Surrogate-model predictions

2H-moly disulfide (space group P63/mmc), tin-niobium pair (Sn_{Mo}–Nb_{Mo})
functional: ML-predicted HSE06
binding energy (positive if they attract) (between neutral defects): -0.07 eV

germanium-I, chlorine-oxygen pair (Cl_{i}–O_{Ge})
functional: ML-predicted HSE06
binding energy (positive if they attract) (O_Ge(0) + Cl_i(+1) → O_Ge–Cl_i(+1)): 1.78 eV

cubic boron monoarsenide, tungsten-tin pair (W_{B}–Sn_{B})
functional: ML-HSE06
binding energy (positive if they attract) (Fermi level at mid-gap): -0.28 eV

wurtzite ZnO (space group P63mc), B on Zn's site next to Ga on Zn's site
functional: ML-estimated HSE06
binding energy (positive if they attract) (B_Zn(+1) + Ga_Zn(+1) → B_Zn–Ga_Zn(+2)): -0.47 eV

h-BN (space group P63/mmc), F on N's site next to Fe on B's site
functional: ML-HSE06
binding energy (positive if they attract) (F_N(+2) + Fe_B(0) → F_N–Fe_B(+2)): 1.49 eV

rutile tin(IV) oxide, antimony-sulfur pair (Sb_{Sn}–S_{O})
functional: ML-HSE06
binding energy (positive if they attract) (S_O(0) + Sb_Sn(+1) → S_O–Sb_Sn(+1)): 0.01 eV

sapphire (aluminum(III) oxide), indium-gallium pair (In_{Al}–Ga_{Al})
functional: surrogate HSE06
binding energy (positive if they attract) (Ga_Al(0) + In_Al(+1) → Ga_Al–In_Al(+1)): 0.04 eV

beta-Si3N4 (space group P63/m), B on Si's site next to Li on Si's site
functional: ML-estimated HSE06
binding energy (positive if they attract) (B_Si(-1) + Li_Si(-1) → B_Si–Li_Si(-2)): 0.09 eV

monoclinic zirconium(IV) oxide, beryllium-arsenic pair (Be_{i}–As_{Zr})
functional: ML-predicted HSE06
binding energy (positive if they attract) (between neutral defects): 2.84 eV

InGaZnO4 (indium gallium zinc oxide) (space group P2/m), hydrogen-zirconium pair (H_{i}–Zr_{Zn}), an ordered alloy
functional: ML-HSE06
binding energy (positive if they attract) (Zr_Zn(+2) + H_i(+1) → Zr_Zn–H_i(+3)): -0.49 eV

wurtzite gallium mononitride (space group P63mc), sodium-lanthanum pair (Na_{Ga}–La_{Ga})
functional: ML-HSE06
binding energy (positive if they attract) (La_Ga(0) + Na_Ga(0) → La_Ga–Na_Ga(0)): 0.52 eV

ZrSiO4 (zirconium(IV) silicate) (space group I41/amd), niobium-magnesium pair (Nb_{Zr}–Mg_{Zr})
functional: ML-predicted HSE06
binding energy (positive if they attract) (Mg_Zr(0) + Nb_Zr(+1) → Mg_Zr–Nb_Zr(+1)): 0.17 eV

cubic scandium sesquioxide (space group Ia-3), iron-boron pair (Fe_{Sc}–B_{Sc})
functional: estimated HSE06
binding energy (positive if they attract) (B_Sc(0) + Fe_Sc(+1) → B_Sc–Fe_Sc(+1)): 0.59 eV

HfO2 (space group Pca21), Mg on Hf's site next to Sn on Hf's site
functional: ML-predicted HSE06
binding energy (positive if they attract) (Mg_Hf(+1) + Sn_Hf(0) → Mg_Hf–Sn_Hf(+1)): 0.43 eV

cuprite (red copper oxide), hydrogen-sodium pair (H_{i}–Na_{Cu})
functional: ML-predicted HSE06
binding energy (positive if they attract) (Na_Cu(0) + H_i(0) → Na_Cu–H_i(0)): 0.19 eV

ordered Hf0.5Zr0.5O2 (space group Pc), titanium-indium pair (Ti_{Hf}–In_{Hf}), an ordered alloy
functional: surrogate HSE06
binding energy (positive if they attract) (Fermi level at mid-gap): 0.13 eV